Estimates, from a fitted model

The ML-estimated band gap of Cd0.21Hg0.79Te has a value of 0.29 eV.